These calculated values have been blurred a little, so none is exact.

Approximate HSE06 with spin–orbit coupling | the interface of CdS with GaAsSb (Sb content 50%) grown on InP(110) (remark: this method failed a lab check: barrier for electrons) | electron barrier from the first layer into the second | about 0.39 eV
Within approximate HSE06 with spin–orbit coupling, the electron barrier from the first layer into the second for the interface of InGaAs (In content 18.75%) with GaAs grown on GaAs(001) comes to about 0.27 eV.
The predicted electron barrier from the first layer into the second for the interface of In0.25Al0.75As0.125P0.875 with AlGaP (Al content 81.25%) grown on GaP(001), using approximate HSE06 with spin–orbit coupling, is about -0.2 eV.
Entry for the interface of In0.125Ga0.875As0.25P0.75 with AlGaAs (Al content 68.75%) grown on GaAs(001): approximate HSE06 with spin–orbit coupling electron barrier from the first layer into the second = 0.01 eV.
